# Estimates from a network trained on simulations for materials that may not exist (not calculations)

compound & symmetry & theory & mean sound speed [km s⁻¹] \\
\hline
Ti$_{2}$Pd$_{3}$Ag & P$\bar{3}$m1 & ML-r2SCAN & 2.06 \\
CuMnSe$_{2}$ & P$\bar{4}$m2 & ML-r2SCAN & 1.83 \\